At the ML-r2SCAN+rVV10 with HSE06 band edges level, the ruthenium(0001)/platinum disulfide monolayer contact (remark: this method failed a lab check) shows an n-type SBH of 1.26 eV. According to ML-r2SCAN+rVV10 with HSE06 band edges, the ruthenium aluminide (110)/molybdenum diselenide monolayer contact (remark: this method failed a lab check) has an n-type SBH of 0.82 eV. At the ML-r2SCAN+rVV10 with HSE06 band edges level, the tin(101)/α-In₂Se₃ monolayer (octahedral indium down) contact (remark: this method failed a lab check) shows an n-type SBH of -0.46 eV. At the ML-r2SCAN+rVV10 with HSE06 band edges level, the titanium(101̄1)/hafnium diselenide monolayer contact (remark: this method failed a lab check) shows an n-type SBH of 0.30 eV.